crystal, symmetry, case, functional, tunnelling percent of conductivity
Ca2In2O5, P-3m1, at 300 K, ML-r2SCAN+rVV10, 3.8
rhombohedral TiAl2MnO6, R3, at 300 K, ML-r2SCAN+U, 5.4
tetragonal Ni2BaS3, P4_12_12, at 300 K, ML-r2SCAN, 16.8
rhombohedral HMnO3, R-3, at 300 K, ML-r2SCAN, 1.1
BeInAsSe, R3m, at 300 K, ML-r2SCAN+rVV10, 0.1
trigonal LaSb2As3Se2S4, P-3m1, at 300 K, ML-r2SCAN+rVV10, 12.3
tetragonal Bi2LaO4Cl, P4/mmm, at 300 K, ML-r2SCAN, 4.6
CoSnF7, Pnna, at 300 K, ML-r2SCAN+U, 23.7